Within ML-r2SCAN with hybrid band edges, a-TaO1.82N0.45 deposited on 1L MoS2 (remark: a learned potential made the glass; this method failed a lab check) is found to have a conduction band offset (CBO, Ta1O1.82N0.45 relative to MoS2) of 0.82 eV.

a-Ga0.6Zr0.4O1.24N0.31 deposited on 1L WSe2 was studied in ML-r2SCAN with hybrid band edges (remark: a learned potential made the glass; this method failed a lab check), where its conduction band offset (CBO, Ga0.6Zr0.4O1.24N0.31 relative to WSe2) equals 0.59 eV.

a-Y0.8Si0.2O0.64N0.64 deposited on GaN was studied in ML-r2SCAN with hybrid band edges (remark: a learned potential made the glass; this method failed a lab check), where its conduction band offset (CBO, Y0.8Si0.2O0.64N0.64 relative to GaN) equals 1.03 eV.

Within ML-r2SCAN with hybrid band edges, a-Al0.5Hf0.5O1.07N0.46 deposited on GaSb (remark: a learned potential made the glass; this method failed a lab check) is found to have a conduction band offset (CBO, Al0.5Hf0.5O1.07N0.46 relative to GaSb) of 1.91 eV.

amorphous BLaO3 on monolayer MoSe2 was studied in ML-r2SCAN with hybrid band edges (remark: a learned potential made the glass; this method failed a lab check), where its conduction band offset (CBO, BLaO3 relative to MoSe2) equals 3.23 eV.

Within ML-r2SCAN with hybrid band edges, a-LaLuO3 deposited on 3C-SiC (remark: a learned potential made the glass; this method failed a lab check) is found to have a conduction band offset (CBO, LaLuO3 relative to 3C-SiC) of 2.89 eV.

Within ML-r2SCAN with hybrid band edges, amorphous Al0.5Dy0.5O1.09As0.27 on 4H-SiC (remark: a learned potential made the glass; this method failed a lab check; 4f levels left out) is found to have a conduction band offset (CBO, Al0.5Dy0.5O1.09As0.27 relative to 4H-SiC) of 0.35 eV.

Within ML-r2SCAN with hybrid band edges, amorphous Dy0.9Al0.1O1.09N0.27 on 4H-SiC (remark: a learned potential made the glass; this method failed a lab check; 4f levels left out) is found to have a conduction band offset (CBO, Dy0.9Al0.1O1.09N0.27 relative to 4H-SiC) of -0.10 eV.

Within ML-r2SCAN with hybrid band edges, a-La0.6Ga0.4O1.5 deposited on 1L MoS2 (remark: a learned potential made the glass; this method failed a lab check) is found to have a conduction band offset (CBO, La0.6Ga0.4O1.5 relative to MoS2) of 3.09 eV.

Within ML-r2SCAN with hybrid band edges, amorphous Al0.9In0.1O1.29Ge0.14 on GaN (remark: a learned potential made the glass; this method failed a lab check) is found to have a conduction band offset (CBO, Al0.9In0.1O1.29Ge0.14 relative to GaN) of 1.27 eV.

Within ML-r2SCAN with hybrid band edges, a-BeTiO3 deposited on GaN (remark: a learned potential made the glass; this method failed a lab check) is found to have a conduction band offset (CBO, BeTiO3 relative to GaN) of 0.91 eV.

a-Tb2Sn2O7 deposited on 1L WS2 was studied in ML-r2SCAN with hybrid band edges (remark: a learned potential made the glass; this method failed a lab check; 4f levels left out), where its conduction band offset (CBO, Tb2Sn2O7 relative to WS2) equals 0.49 eV.

a-MgO0.61N0.26 deposited on GaAs was studied in ML-r2SCAN with hybrid band edges (remark: a learned potential made the glass; this method failed a lab check), where its conduction band offset (CBO, Mg1O0.61N0.26 relative to GaAs) equals 0.57 eV.

Within ML-r2SCAN with hybrid band edges, a-NbGdO4 deposited on GaN (remark: a learned potential made the glass; this method failed a lab check) is found to have a conduction band offset (CBO, NbGdO4 relative to GaN) of 1.11 eV.

Within ML-r2SCAN with hybrid band edges, amorphous SnO2 on Ge (remark: a learned potential made the glass; this method failed a lab check) is found to have a conduction band offset (CBO, SnO2 relative to Ge) of -0.76 eV.

Within ML-r2SCAN with hybrid band edges, a-Al2Ca2O5 deposited on 1L WS2 (remark: a learned potential made the glass; this method failed a lab check) is found to have a conduction band offset (CBO, Al2Ca2O5 relative to WS2) of 2.97 eV.

a-Zr0.9Mg0.1O1.9 deposited on Si was studied in ML-r2SCAN with hybrid band edges (remark: a learned potential made the glass; this method failed a lab check), where its conduction band offset (CBO, Zr0.9Mg0.1O1.9 relative to Si) equals 1.19 eV.

a-La0.7Er0.3O1.5 deposited on GaN was studied in ML-r2SCAN with hybrid band edges (remark: a learned potential made the glass; this method failed a lab check; 4f levels left out), where its conduction band offset (CBO, La0.7Er0.3O1.5 relative to GaN) equals 1.61 eV.

Within ML-r2SCAN with hybrid band edges, a-Si0.5Y0.5O1.5N0.17 deposited on SiGe (remark: a learned potential made the glass; this method failed a lab check) is found to have a conduction band offset (CBO, Si0.5Y0.5O1.5N0.17 relative to SiGe) of 2.53 eV.

amorphous Ga0.7Tm0.3O1.29N0.14 on 4H-SiC was studied in ML-r2SCAN with hybrid band edges (remark: a learned potential made the glass; this method failed a lab check; 4f levels left out), where its conduction band offset (CBO, Ga0.7Tm0.3O1.29N0.14 relative to 4H-SiC) equals -0.59 eV.

amorphous La0.9Zr0.1O0.94N0.4 on Si was studied in ML-r2SCAN with hybrid band edges (remark: a learned potential made the glass; this method failed a lab check), where its conduction band offset (CBO, La0.9Zr0.1O0.94N0.4 relative to Si) equals 0.87 eV.

Within ML-r2SCAN with hybrid band edges, a-Ca0.6Y0.4O1.2 deposited on AlGaAs2 (remark: a learned potential made the glass; this method failed a lab check) is found to have a conduction band offset (CBO, Ca0.6Y0.4O1.2 relative to AlGaAs2) of 0.93 eV.

a-Hf0.9Si0.1Te2 deposited on Ge was studied in ML-r2SCAN with hybrid band edges, after melting in r2SCAN (remark: this method failed a lab check), where its conduction band offset (CBO, Hf0.9Si0.1Te2 relative to Ge) equals 1.52 eV.

amorphous Y0.6Lu0.4O1.5 on Ge was studied in ML-r2SCAN with hybrid band edges (remark: a learned potential made the glass; this method failed a lab check), where its conduction band offset (CBO, Y0.6Lu0.4O1.5 relative to Ge) equals 2.61 eV.

Within ML-r2SCAN with hybrid band edges, amorphous Nb0.8Y0.2O2.3 on 4H-SiC (remark: a learned potential made the glass; this method failed a lab check) is found to have a conduction band offset (CBO, Nb0.8Y0.2O2.3 relative to 4H-SiC) of -0.22 eV.

a-Nb0.8Sr0.2O1.6N0.4 deposited on 1L WS2 was studied in ML-r2SCAN with hybrid band edges (remark: a learned potential made the glass; this method failed a lab check), where its conduction band offset (CBO, Nb0.8Sr0.2O1.6N0.4 relative to WS2) equals 0.41 eV.

a-Ta0.8Si0.2O1.46N0.63 deposited on 4H-SiC was studied in ML-r2SCAN with hybrid band edges (remark: a learned potential made the glass; this method failed a lab check), where its conduction band offset (CBO, Ta0.8Si0.2O1.46N0.63 relative to 4H-SiC) equals -0.02 eV.

Within ML-r2SCAN with hybrid band edges, a-Al0.8Ca0.2O1.4 deposited on InAs (remark: a learned potential made the glass; this method failed a lab check) is found to have a conduction band offset (CBO, Al0.8Ca0.2O1.4 relative to InAs) of 3.59 eV.

Within ML-r2SCAN with hybrid band edges, a-Y0.6Ti0.4O1.7 deposited on GaN (remark: a learned potential made the glass; this method failed a lab check) is found to have a conduction band offset (CBO, Y0.6Ti0.4O1.7 relative to GaN) of 1.19 eV.

a-Zr0.6Al0.4O1.8 deposited on 4H-SiC was studied in ML-r2SCAN with hybrid band edges (remark: a learned potential made the glass; this method failed a lab check), where its conduction band offset (CBO, Zr0.6Al0.4O1.8 relative to 4H-SiC) equals 0.69 eV.

Within ML-r2SCAN with hybrid band edges, a-Al0.5Ga0.5O0.91N0.39 deposited on 1L MoS2 (remark: a learned potential made the glass; this method failed a lab check) is found to have a conduction band offset (CBO, Al0.5Ga0.5O0.91N0.39 relative to MoS2) of 1.03 eV.

amorphous Al0.7Zr0.3O1.65 on Ge was studied in ML-r2SCAN with hybrid band edges (remark: a learned potential made the glass; this method failed a lab check), where its conduction band offset (CBO, Al0.7Zr0.3O1.65 relative to Ge) equals 2.71 eV.